## ScAlN2(110) [Pmc21] [wurtzite (10-10)]/In6S7(100) [P21/m]
ML-r2SCAN+rVV10 results
interface dipole: -1.66 eV

## RbBr(100) [Fm-3m]/Ca3BiN(110) [Pm-3m]
ML-r2SCAN+rVV10 results
interface dipole: -0.67 eV

## TiN(100) [Fm-3m]/Ba3V2O8(01-12) [R-3m]
ML-r2SCAN+rVV10 results
interface dipole: 0.72 eV

## NbSe2(0001) [P63/mmc]/MoSe2(0001) [P63/mmc]
ML-r2SCAN+rVV10 results
interface dipole: 0.61 eV